Surrogate-model predictions

Crystal  Functional  Work of separation [J/m^2]
film of RuO2(100) [P4_2/mnm] on PdCoO2(01-12) [R-3m]  ML-estimated r2SCAN+rVV10  1.24
film of SrHg(100) [Pm-3m] on LaPt2(100) [Fd-3m]  ML-estimated r2SCAN+rVV10  1.99